Estimated by a model fitted to DFT

hexagonal BeO(10-10) covered by orthorhombic HfSi(001) by surrogate r2SCAN+rVV10 (remark: this method failed a lab check: work of separation) => work of separation 0.81 J/m²
cubic NdMg2(111) covered by cubic LuIr2(111) by surrogate r2SCAN+rVV10 => work of separation 3.67 J/m²
orthorhombic CrB4(100) covered by tetragonal IrO2(101) by surrogate r2SCAN+rVV10 => work of separation 3.69 J/m²
hexagonal Zr(10-10) covered by tetragonal IrO2(110) by surrogate r2SCAN+rVV10 => work of separation 6.3 J/m²
hexagonal Si3N4(10-10) covered by orthorhombic V3B4(001) by surrogate r2SCAN+rVV10 (remark: this method failed a lab check: work of separation) => work of separation 3.54 J/m²
Pbcm CaNb2O4(100) on F-43m InP(100) by surrogate r2SCAN+rVV10 => work of separation 1.31 J/m²
hexagonal LaGa2(10-11) covered by tetragonal Zr3Te(101) by surrogate r2SCAN+rVV10 => work of separation 2.16 J/m²
trigonal TiS2(0001) covered by cubic CoSi(111) by surrogate r2SCAN+rVV10 (remark: this method failed a lab check: work of separation) => work of separation 2.22 J/m²
orthorhombic Sb2S3(100) covered by cubic PtSn2(111) by surrogate r2SCAN+rVV10 (remark: this method failed a lab check: work of separation) => work of separation 0.37 J/m²
cubic SrPd2(110) covered by cubic Au(111) by surrogate r2SCAN+rVV10 => work of separation 2.4 J/m²
Fm-3m Cu(110) on Pm-3m NbO(100) by surrogate r2SCAN+rVV10 => work of separation 3.09 J/m²
cubic Mo3Ga(111) covered by cubic PaN(100) by surrogate r2SCAN+rVV10 => work of separation 3.56 J/m²
cubic PaN(100) covered by cubic ThN(100) by surrogate r2SCAN+rVV10 => work of separation 3 J/m²
orthorhombic SrY2O4(001) covered by cubic Rh2P(111) by surrogate r2SCAN+rVV10 (remark: this method failed a lab check: work of separation) => work of separation 1.16 J/m²
tetragonal MoSi2(001) covered by orthorhombic SrSn(001) by surrogate r2SCAN+rVV10 => work of separation 1.48 J/m²
P-3m1 Ta2C(01-11) on Fm-3m InTe(100) by surrogate r2SCAN+rVV10 => work of separation 1.87 J/m²